Approximate values from a learned model for real and hypothetical materials (not calculations)

formula	theory	remark	static relative permittivity ε_r
Sb-S-Ge-Ag glass (33 at.% S, 26 at.% Ge and 6 at.% Ag, balance Sb)	ML-r²SCAN	a learned potential made the glass	27
non-crystalline Ta-Ge-As-Ag (18 at.% Ge, 14 at.% As and 4 at.% Ag, balance Ta)	ML-r²SCAN	a learned potential made the glass	19
Si-Ta-B-O glass (cation ratio Si:Ta:B = 78:15:7)	ML-r²SCAN	a learned potential made the glass	4.9
amorphous Si61Y22La17 oxide	ML-r²SCAN	a learned potential made the glass	10
amorphous Ge34Si14Te52	ML-r²SCAN	a learned potential made the glass	21
amorphous B38Ca34Si28 oxynitride with 42% N	ML-r²SCAN	a learned potential made the glass	9
Te-As-Nb-Se glass (31 at.% As, 16 at.% Nb and 16 at.% Se, balance Te)	ML-r²SCAN	a learned potential made the glass	21
IGTO glass (In:Sn:Ga = 46:43:11)	ML-r²SCAN	a learned potential made the glass	15
hafnium tantalum aluminum oxide glass (Hf0.46Ta0.31Al0.23O2.04)	ML-r²SCAN	a learned potential made the glass	16
Ta-Zr-O glass (cation ratio Ta:Zr = 83:17)	ML-r²SCAN	a learned potential made the glass	20
amorphous Ti22Sb11Se40Nb27	ML-r²SCAN	a learned potential made the glass	22
Se-Sb-Te-S glass (13 at.% Sb, 9 at.% Te and 9 at.% S, balance Se)	ML-r²SCAN	a learned potential made the glass	15
S-As glass (28 at.% As, balance S)	ML-r²SCAN	a learned potential made the glass	7.2
Hf-Ta-Al-O glass (cation ratio Hf:Ta:Al = 91:5:4)	ML-r²SCAN	a learned potential made the glass	19
tin lead oxide glass (Sn0.52Pb0.48O1.52)	ML-r²SCAN	a learned potential made the glass	18
hafnium silicon lanthanum oxide glass (Hf0.42Si0.36La0.22O1.89)	ML-r²SCAN	a learned potential made the glass	14